Estimated by a model fitted to DFT

Within estimated r²SCAN+rVV10, Cmmm Ta5B6(010) on Pm-3m BaZrO3(100) (remark: this method failed a lab check: work of separation) is found to have a work of separation of 1.56 J m⁻².
VTc(111) [Pm-3m] on TaB(111) [Cmcm] was studied in estimated r²SCAN+rVV10, where its work of separation equals 5.25 J m⁻².
MgAl2Se4(0001) [R-3m] on AlP(110) [F-43m] was studied in estimated r²SCAN+rVV10, where its work of separation equals 0.17 J m⁻².
NbTe4(100) [P4/mcc] on P2O5(100) [Pnma] was studied in estimated r²SCAN+rVV10 (remark: this method failed a lab check: work of separation), where its work of separation equals 0.19 J m⁻².
Fm-3m Li3Sb(111) on R-3 CaSnO3(0001) was studied in estimated r²SCAN+rVV10, where its work of separation equals 1.14 J m⁻².
Nb3Al2C(100) [P4132] on In(101) [I4/mmm] was studied in estimated r²SCAN+rVV10, where its work of separation equals 2.36 J m⁻².
Within estimated r²SCAN+rVV10, Fe2B(211) [I4/mcm] on MnPd(001) [P4/mmm] is found to have a work of separation of 4.15 J m⁻².
YB6(110) [Pm-3m] on Sr2Ta2O7(010) [Cmcm] was studied in estimated r²SCAN+rVV10 (remark: this method failed a lab check: work of separation), where its work of separation equals 1.89 J m⁻².
P42/mnm IrO2(100) on R-3c NdAlO3(11-20) was studied in estimated r²SCAN+rVV10 (remark: this method failed a lab check: work of separation), where its work of separation equals 3.01 J m⁻².
CoGe2(110) [Cmce] on InP(110) [F-43m] was studied in estimated r²SCAN+rVV10 (remark: this method failed a lab check: work of separation), where its work of separation equals 1.71 J m⁻².
Within estimated r²SCAN+rVV10, Ga2AsP(100) [P-4m2] [zincblende (110)] on BP(110) [F-43m] is found to have a work of separation of 1.48 J m⁻².
Within estimated r²SCAN+rVV10, Ba2ZnO3(001) [C2/c] on Sr3Sn2O7(100) [Cmcm] is found to have a work of separation of 0.82 J m⁻².
Rh2O3(100) [Pbcn] on BiGaO3(100) [Pcca] was studied in estimated r²SCAN+rVV10, where its work of separation equals 1.58 J m⁻².
Within estimated r²SCAN+rVV10, V3Sb(110) [Pm-3n] on In4Se3(010) [Pnnm] (remark: this method failed a lab check: work of separation) is found to have a work of separation of 2.28 J m⁻².
HoTl(100) [Pm-3m] on HoMg(110) [Pm-3m] was studied in estimated r²SCAN+rVV10, where its work of separation equals 2.16 J m⁻².
Within estimated r²SCAN+rVV10, Ta2Si(211) [I4/mcm] on NbC(100) [Fm-3m] is found to have a work of separation of 3.07 J m⁻².
RbTbSe2(10-14) [R-3m] on Sr4P2O(101) [I4/mmm] was studied in estimated r²SCAN+rVV10, where its work of separation equals 0.77 J m⁻².
Ta2B(211) [I4/mcm] on ErSb(100) [Fm-3m] was studied in estimated r²SCAN+rVV10, where its work of separation equals 2.39 J m⁻².
TiAl(101)/orthorhombic perovskite-structured YAlO3(010) was studied in estimated r²SCAN+rVV10 (remark: this method failed a lab check: a work of adhesion's change between two substrates), where its work of separation equals 2.61 J m⁻².
P-3m1 PtTe2(0001) on Fd-3m HfW2(111) was studied in estimated r²SCAN+rVV10, where its work of separation equals 2.59 J m⁻².
Within estimated r²SCAN+rVV10, PtSn(10-10) [P63/mmc] on InGaP2(100) [P-4m2] [zincblende (110)] (remark: this method failed a lab check: work of separation) is found to have a work of separation of 1.74 J m⁻².
Within estimated r²SCAN+rVV10, CuBr(110) [F-43m] on PrOCl(001) [P4/nmm] is found to have a work of separation of 0.21 J m⁻².
Within estimated r²SCAN+rVV10, I4/mcm Ta5Si3(101) on P63/mmc K3As(10-10) (remark: this method failed a lab check: work of separation) is found to have a work of separation of 1.27 J m⁻².
BaSnO3(100) [Pm-3m] on ThOS(001) [P4/nmm] was studied in estimated r²SCAN+rVV10, where its work of separation equals 0.93 J m⁻².